Output of a DFT surrogate for known or invented materials.

a Pd2Ga/ZnO(0001) Schottky junction was studied in ML-r2SCAN with HSE06 band edges (remark: this method failed a lab check), where its φ_Bn equals 0.1 eV. Within ML-r2SCAN with hybrid band edges, amorphous Sm0.9Sn0.1O1.13P0.28 on GaN (remark: a learned potential made the glass; this method failed a lab check; 4f levels left out) is found to have a conduction band offset (CBO, Sm0.9Sn0.1O1.13P0.28 minus GaN) of 1.0 eV.